Rough figures, taken from calculations and perturbed at random

3C-SiC, B on C's site next to a vacancy of C by approximate HSE06 => binding energy for B_C(-1) + v_C(+1) → B_C–v_C(0) 0.66 eV
hafnon, HfSiO4, O vacancy beside Al in place of one Si atom by approximate HSE06 => complex binding energy for total charge +2 1.41 eV